Interstitial Cl in CsTa3O6(SeO3)2 in P-3m1 (in the growth that favours it most) was studied in ML-r²SCAN with HSE06 band edges (remark: further charges may be stable), where its defect formation enthalpy with the Fermi energy at midgap equals 1.75 eV.